Estimated by a model fitted to DFT

compound & space group & system & functional & remark & result \\
\hline
silicon & - & N on Si's site next to interstitial Cr & ML-predicted HSE06 & shallow levels aren't counted & location of ε(+1/0) above the valence band edge 0.23 eV \\
HfO2 & Pca21 & nearest-neighbor pair of Mo substituting for Hf and Al replacing a Hf atom & estimated HSE06 & shallow levels aren't counted & position of the -5/-6 level above the VBM 6 eV \\